A fitted model's guesses for known or invented materials.

Task: estimate the ML-r2SCAN+rVV10 result for Hf0.77Si0.23OxNy glass (N/(N+O) = 0.32) (remark: a learned potential made the glass).
Answer: density 8.4 g/cm³